cubic Hf2Mg3Ti3N8 (Pm-3m, no. 221)
functional: ML-r²SCAN, from the Fermi surface
mean plasma frequency: 4.46 eV

La10Y9Zn10Co10Ru6 (C2)
functional: ML-r²SCAN, from the Fermi surface
mean plasma frequency: 1.52 eV

orthorhombic HfZr14Cu7Pd7Au2 (Amm2, no. 38)
functional: ML-r²SCAN, from the Fermi surface
mean plasma frequency: 2.44 eV

orthorhombic MgCoSb (Cmce, no. 64)
functional: ML-DFT-r2SCAN
plasma frequency: 1.95 eV

cubic TaWIr2 (Fm-3m, no. 225)
functional: ML-DFT-r2SCAN
plasma frequency: 7.42 eV

hexagonal Y6Si2B (P-62m, no. 189)
functional: ML-DFT-r2SCAN
plasma frequency: 1.83 eV

monoclinic CoNi4Pt4RhAu4 (P21/c, no. 14)
functional: ML-DFT-r2SCAN
plasma frequency: 4.64 eV

rhombohedral Sc4Rh2Ir (R-3m, no. 166)
functional: ML-DFT-r2SCAN
plasma frequency: 3.75 eV

ScIr3 (Pmmn)
functional: ML-DFT-r2SCAN
plasma frequency: 3.90 eV

Ba2Na6Zn9Ge4Ir3 (P21/m)
functional: ML-r²SCAN, from the Fermi surface
mean plasma frequency: 2.39 eV

orthorhombic MgHf2ZnAl8 (Pmm2, no. 25)
functional: ML-DFT-r2SCAN
plasma frequency: 4.59 eV

monoclinic CaLa2Ru (C2/m, no. 12)
functional: ML-DFT-r2SCAN
plasma frequency: 2.10 eV

hexagonal Cr4GaSnN2 (P-6m2, no. 187)
functional: ML-DFT-r2SCAN
plasma frequency: 2.42 eV

cubic RhPdAuBi (F-43m, no. 216)
functional: ML-DFT-r2SCAN
plasma frequency: 5.26 eV

Nb2MoTe2Se4 (R3m)
functional: ML-DFT-r2SCAN
plasma energy in r2SCAN: 1.33 eV

tetragonal OsPt3Si2 (P-4m2, no. 115)
functional: ML-DFT-r2SCAN
plasma frequency: 5.22 eV